Compound & Space group & Method & Result \\
\hline
LaPdGa3 & P2/m & ML-r²SCAN & Fermi velocity v$_F$ (rms) 5.92 ×10⁵ m/s \\
Co$_4$Ga$_3$Ge & Im$\bar{3}$m, no. 229 & ML-r²SCAN & interband part of Im ε(ω) at a photon energy of 0.5 eV 24.4 \\